Machine-learning estimates, not calculations

When the LaSn3(110) (Pm-3m)/YB4(001) (P4/mbm) interface is calculated with surrogate r2SCAN+rVV10, the interface separation energy is 2.52 J m⁻².

We ran surrogate r2SCAN+rVV10 on the Be(0001) (P63/mmc)/Nb(100) (Im-3m) interface and found that its interface separation energy is 3.56 J m⁻².

When the Na2PtO2(001) (Immm)/SnSe(010) (Cmcm) interface is calculated with surrogate r2SCAN+rVV10, the interface separation energy is 0.48 J m⁻².

When the Mo3Ga(100) (Pm-3n)/SrY2O4(001) (Pnma) interface is calculated with surrogate r2SCAN+rVV10 (remark: this method failed a lab check: work of separation), the interface separation energy is 1.7 J m⁻².

When the ScRh3(110) (Pm-3m)/LaMg3(110) (Fm-3m) interface is calculated with surrogate r2SCAN+rVV10, the interface separation energy is 3.74 J m⁻².

When the ZrNi3(0001) (P63/mmc)/InS(010) (Pnnm) interface is calculated with surrogate r2SCAN+rVV10 (remark: this method failed a lab check: work of separation), the interface separation energy is 2.49 J m⁻².

We ran surrogate r2SCAN+rVV10 on the Mn5Ge3(10-10) (P63/mcm)/MgWO4(010) (P2/c) interface (remark: this method failed a lab check: work of separation) and found that its interface separation energy is 0.55 J m⁻².

When the Y2BiO2(001) (I4/mmm)/In(101) (I4/mmm) interface is calculated with surrogate r2SCAN+rVV10, the interface separation energy is 1.99 J m⁻².